These calculated values have been blurred a little, so none is exact.

Entry for the Mg_Hf defect in monoclinic hafnium oxide: approximate r²SCAN metastable (0/−) charge transition level above the VBM = about 0.42 eV.
For a system consisting of a F_O-Zr_La pair in hexagonal lanthanum oxide (P-3m1), the approximate HSE06 binding energy Eb for (F_O–Zr_La)^0 formed from F_O^+ + Zr_La^- (positive = bound) is about 0.60 eV.
The approximate r2SCAN+rVV10 with HSE06 band edges ΔEv (film relative to the substrate) for a Nd2O2S(0001) (P-3m1)/CdS(10-10) (P63mc) stack (remark: 4f levels left out) is about -0.47 eV.
For the impurity segregation energy (interface minus bulk GaN) for B replacing Al or Ga at the interface of AlN grown on GaN(0001) (0.71×10¹⁴ atoms/cm²), the approximate r²SCAN value is about 0.01 eV.
Checked the approximate HSE06 interfacial interstitial energy relative to the main interface site for the Si0.5Ge0.5/Si(111) heterojunction with N on an interfacial Ge or Si site (1.95×10¹⁴ atoms/cm²) (remark: another sort of site lies lower; the alloy is an ordered stand-in) and got -0.20 eV.
System: As substituting for Si in atomic layer 1 of the interface between amorphous Ti0.50Si0.50 and Si (site 3, coordinated by 4 Ti and 2 Si, sample 7); functional: approximate HSE06 with spin–orbit coupling; electron injection barrier shift: about 0.0 eV.
Approximate r2SCAN (VASP, relaxed, k points: 4) puts the electron injection barrier shift for P_Ge at the a-Ti0.50(Si,Ge)0.50/Si0.5Ge0.5 contact (plane 3, site 4, 2 Ge + 2 Si neighbours, sample 1) at -0.44 eV.
